These calculated values have been blurred a little, so none is exact

approximate r2SCAN predicts that H atom at an interstitial site carrying total charge -1 in Si2N2O (orthorhombic) has an energy barrier for diffusion (excluding formation) (along [0 1 0]) of 1.12 eV.

approximate r2SCAN predicts that interstitial H in Ru (hcp) has an activation energy for migration (along [0 0 1]) of 0.36 eV.

approximate r2SCAN predicts that diffusing Hf interstitials in the 0 charge state in bulk 2H-MoS2 (remark: In r2SCAN a form with the displaced host atom further from the guest, or the host further rearranged, lies up to 0.3 eV below the lowest compact form; If the spin changes on the way, to 2 unpaired electrons, the barrier in r2SCAN could be as low as 1.14 eV) has a migration energy (within the (0 0 1) plane) of 1.68 eV.

approximate r2SCAN predicts that Ag_Ti–V_Ti pair in Ti (P63/mmc) (hcp) has a migration barrier (within the (0 0 1) plane) of 0.43 eV.

approximate r2SCAN predicts that interstitial K, q = +1 in Si (Fd-3m) (diamond-cubic) has a migration barrier (in all three dimensions) of 1.33 eV.

approximate r2SCAN predicts that As migration by the interstitial mechanism in ZnS (F-43m) (zinc-blende, charge +1) has a rate-limiting migration barrier (in all three dimensions) of 1.01 eV.

approximate r2SCAN meta-GGA predicts that interstitial vanadium diffusion in Ge (Fd-3m) (diamond-cubic, 1+ charge state, unpaired electrons: 4) has a migration barrier for 3D diffusion of 0.14 eV.

approximate HSE06 gives diffusing Hf interstitials [+4] in GaP (F-43m) (zinc-blende) a migration barrier (in all three dimensions) of 2.47 eV.

approximate HSE06 gives vacancy-assisted C on O sites (with V_O) with charge 0 in GeO2 (P42/mnm) (rutile, unpaired electrons: 2) (remark: In HSE06 the form with 0 unpaired electrons is 0.08 eV lower, and its own barrier is 2.84 eV) a migration barrier (in all three dimensions) of 2.39 eV.

approximate r2SCAN predicts that migration of interstitial tantalum in TiO2 (P42/mnm) (rutile, charge +5) (remark: r2SCAN's barrier changed by -0.34 eV from the smaller supercell to the larger, so it may not be converged in the cell's size; In r2SCAN another form that isn't compact lies up to 0.2 eV below the one that the barrier counts from) has a diffusion barrier (within the (0 0 1) plane) of 1.23 eV.

approximate r2SCAN predicts that Zr interstitial with charge +4 in SiC (P63mc) (4H) has an energy barrier for diffusion (excluding formation) (within the (0 0 1) plane) of 2.05 eV.

approximate HSE06 gives diffusing Ta interstitials in charge state +5 in Sc2O3 (Ia-3) (bixbyite) (remark: r2SCAN's barrier changed by -0.33 eV from the smaller supercell to the larger, so it may not be converged in the cell's size) a rate-limiting migration barrier (in all three dimensions) of 2.81 eV.

approximate r2SCAN gives Ni_i carrying total charge +2 in ZnO (wurtzite, unpaired electrons: 2) an activation energy for migration (within the (0 0 1) plane) of 0.91 eV.

approximate r2SCAN predicts that vacancy-mediated Co diffusion in Ir (Fm-3m) (fcc, on Ir's site, paired with a vacancy of Ir) has a migration barrier (in all three dimensions) of 1.92 eV.

approximate HSE06 gives mobile interstitial Ni in charge state +2 in rhombohedral YOF (unpaired electrons: 2) (remark: In r2SCAN the search met a form with two or more host atoms on other elements' sites, 2.5 eV under the path's top) a migration enthalpy (within the (0 0 1) plane) of 2.25 eV.

approximate r2SCAN predicts that Br in interstitial configuration with charge -1 in cubic BN has a migration barrier (in all three dimensions) of 4.3 eV.

approximate r2SCAN predicts that Au_Ti–V_Ti pair in TiC (Fm-3m) (rock-salt) (remark: The search reached its limit of time before it had tried every likely hop, so a lower path is likelier than usual; The C atoms round a vacancy of Ti can bond to each other in many ways, of which a search meets only some) has a migration barrier (in all three dimensions) of 6.25 eV.

approximate r2SCAN predicts that Ta in interstitial configuration, q = +2 in ZrO2 (monoclinic, unpaired electrons: 1) has a migration barrier (along [1 0 1]) of 2.53 eV.

approximate HSE06 gives the +1 state of interstitially diffusing Al in WSe2 (P63/mmc) (bulk 2H) an energy barrier for diffusion (excluding formation) (within the (0 0 1) plane) of 0.91 eV.

approximate r2SCAN predicts that substitutional Si on the Hf sublattice diffusing with a Hf vacancy with charge -4 in HfO2 (Pca21) (polar orthorhombic) has a long-range migration barrier (along [1 0 0]) of 3.22 eV.

approximate r2SCAN gives Pt(i) carrying total charge 0 in InP (zinc-blende) a long-range migration barrier (in all three dimensions) of 0.91 eV.

approximate r2SCAN predicts that Cl in interstitial configuration carrying total charge -1 in CdTe (zinc-blende) has an energy barrier for diffusion (excluding formation) (in all three dimensions) of 0.63 eV.

approximate r2SCAN predicts that substitutional As on the N sublattice diffusing with a N vacancy in charge state +1 in AlN (P63mc) (wurtzite) has a migration barrier (within the (0 0 1) plane) of 4.8 eV.

approximate r2SCAN predicts that F_O with a neighbouring V_O in charge state +1 in zircon, ZrSiO4 (remark: At the highest saddle the closed shell isn't the lowest electronic state) has a long-range migration barrier (in all three dimensions) of 4.48 eV.